Estimates, from a fitted model

# ML-estimated surface electron affinity [eV]; ML-estimated characteristic Debye temperature [K]; ML-estimated enthalpy of formation from the elements [eV per atom]; ML-estimated bulk modulus [GPa]
Li₃O, 1.64, 691, -1.52, 46
CsPd, 1.46, 107, -0.08, 19
Si₀.₉P₀.₁, 4.24, 566, -0.09, 90
NdScBr₆, 3.74, 161, -2.11, 19
SnPbN₂, 3.64, 304, 0.16, 110
Al₀.₉₃₄₁B₀.₀₃₈₉S, 4.22, 352, -1.14, 40
SeI₄, 4.37, 103, 0.03, 10
Br₃Cl₃Cs₄Eu, 2.06, 129, -2.26, 15
H₆PtCNCl₃, 3.74, 201, -0.49, 14
GaP₀.₉₇₆Bi₀.₀₂₄, 3.90, 426, -0.49, 90
Cs2Li4Sb3As, 1.88, 211, -0.63, 21
germanium(II) oxide (GeO), 3.72, 380, -1.41, 40
Ar0.9Nb0.1, 2.22, 124, -0.42, 5.4
Ti₃Pr₄O₁₂, 2.67, 477, -3.62, 160
SrSe₅W₂, 3.93, 204, -0.90, 53